Surrogate-model predictions

The P_N-Ti_Ga pair in wurtzite GaN was studied in surrogate HSE06, where its association energy for P_N(0) + Ti_Ga(+1) → P_N–Ti_Ga(+1) equals 0.08 eV.
A complex of N substituting for Si and a Pd_C substitution in 3C-SiC was studied in estimated HSE06, where its binding energy (attraction positive) for N_Si(+1) + Pd_C(0) → N_Si–Pd_C(+1) equals 2.16 eV.
The 1NN complex of Ta occupying one Ge site with a vacancy left by a missing O atom in alpha-quartz GeO2 in P3121 was studied in ML-predicted HSE06 (remark: shallow levels aren't counted), where its position of the +1/0 level above the VBM equals 4.43 eV.
Within ML-predicted HSE06, Al on In's site next to interstitial N in InGaZnO4 in P2/m (an ordered alloy) is found to have a binding energy (positive if they attract) (Fermi level at the conduction band's bottom) of 0.4 eV.
A complex of B at a Ga site and a Mn interstitial in zinc-blende GaAs was studied in ML-predicted HSE06, where its binding energy evaluated at mid-gap equals 0.23 eV.
Within ML-predicted HSE06, Sn at a site normally held by Zr next to one Mn atom in an interstitial position in monoclinic ZrO2 is found to have a pair binding energy for a Fermi level at the conduction band's bottom of -0.02 eV.
The C interstitial and S substituting for O on neighbouring sites in monoclinic HfO2 in P21/c was studied in estimated HSE06 (remark: shallow levels aren't counted), where its E(+8/+6) − E_VBM equals 0.77 eV.
C occupying one Al site adjacent to K at an interstitial site in sapphire (Al2O3) was studied in ML-predicted HSE06 (remark: shallow levels aren't counted), where its ε(0/-1) referenced to the valence band edge equals 5.6 eV.
An interstitial H atom and the Mg_Zn substitutional defect on neighbouring sites in zinc-blende ZnTe was studied in ML-HSE06, where its binding energy (positive if they attract) (Mg_Zn(0) + H_i(+1) → Mg_Zn–H_i(+1)) equals 0.17 eV.
Within ML-HSE06, the W_Zr-Fe_i pair in HfZrO4 in Pc (an ordered alloy) is found to have a binding energy (positive if they attract) (W_Zr(+2) + Fe_i(+4) → W_Zr–Fe_i(+6)) of -0.78 eV.
Within ML-r2SCAN, vacancy-assisted Y on Si sites (with V_Si) carrying total charge 0 in Si in Fd-3m (diamond-cubic) is found to have a migration barrier of 2.68 eV.
Within estimated r2SCAN, interstitially diffusing N with charge +5 in Ga2O3 in C2/m (β-phase) is found to have a migration barrier of 1.67 eV.